Throughout this document, values are a machine-learned model's estimates of what the named functional would produce, not calculations or measurements. Some random noise has been added.

The work of separation (relaxed, with the impurity staying on whichever surface gives the lower energy) that ML-predicted r2SCAN+rVV10 assigns to the interface between Sn(100) and WB(110) (α-MoB structure) containing C impurities at 5.4e14 cm⁻² (remark: this method has passed no lab check, and failed one on pairs that react) is about 1.25 J/m².
According to ML-predicted r2SCAN, the segregation energy (energy change on moving the dopant from inside the semiconductor to its most stable interface site) for an extra B atom between lattice sites at the junction of Hf2Cu (relaxed from COD 1524980) and Ge(001) (remark: an idealized interface) equals -3.1 eV.
We report the ML-predicted HSE06 pair stabilization energy (energy saved by combining two neutral defects into a neutral complex) for the F_Si substitutional defect with substitutional Ti on the Si site as its nearest neighbour in Si as about 2.93 eV.
Property: pair dissociation energy (energy needed to split the neutral pair into isolated neutral defects); system: the Si-on-Hf substitution immediately neighbouring an extra Al atom between lattice sites in Hf0.5Zr0.5O2 in hafnia's polar orthorhombic form, with Hf and Zr in alternate (001) planes; ML-predicted HSE06 value: about 2.7 eV.
Method: ML-predicted r2SCAN; property: relaxed film-substrate work of separation; structure: the V(110)/YOF(0001) (rhombohedral oxyfluoride structure) interface with 1.4e15 S atoms per square centimetre (remark: not checked against measurements); value: 0.1 J/m².
Question: For a single B interstitial sitting between the Ca film and the Si(111) surface (remark: an idealized interface), what is the interface segregation energy in ML-predicted r2SCAN? Answer: -3.96 eV.
With ML-predicted r2SCAN+rVV10, the impurity-modified work of separation for the Ta(110)/HfO2(001) (baddeleyite structure) interface with Cr at a dose of 5.7e14 cm^-2 (remark: this method failed a lab check: a work of adhesion's change between two substrates) is 1.8 J/m².
The value we adopt for the ML-predicted HSE06 association energy (energy released on pairing, with all species neutral) of the 1NN complex of B substituting for Ge with one Al atom in an interstitial position in SiGe is 1.8 eV.
Within the ML-predicted r2SCAN+rVV10 approximation, the separation energy per unit area (after relaxation, impurity kept on the side that minimizes the energy) for a layer of In(101) on a substrate of anti-CdI2-type Ta2C(0001) with Zr impurities at 1.2e15 cm⁻² sandwiched between them (remark: this method has passed no lab check, and failed one on pairs that react) takes the value about 2.50 J/m2.
Entry for an interface holding 1.00 ML of S between Ga(010) and Al2O3(01-12) (corundum structure) (remark: this method failed a lab check: a work of adhesion's change between two substrates): ML-predicted r2SCAN+rVV10 relaxed separation work = 0.7 J/m².
With the ML-predicted r2SCAN+rVV10 functional, the interfacial work of separation for the CuAu(101)/Hf-ended aluminium diboride-type HfB2(0001) junction incorporating an amount of Al equivalent to 0.33 ML (remark: this method has passed no lab check, and failed one on pairs that react) works out to 3.6 J/m².
ML-predicted r2SCAN segregation energy (best interface site versus semiconductor bulk, negative values favour pile-up) for the Na interstitial at an interface site in the Mo/SiGe(110) stack (remark: an idealized interface): -1.8 eV.
